Sc2MgIn5 [Pbam] / ML-r²SCAN / colour CIELAB (L*) 85.5
CuCd2InSe4 [P1] / ML-r2SCAN with spin–orbit coupling / valence spin splitting coefficient α 0.1357 eV Å